Task: estimate the ML-r2SCAN+rVV10 with HSE06 band edges result for TiN(001) on MgWO4(010) (wolframite structure).
Answer: Schottky barrier height for electrons 0.25 eV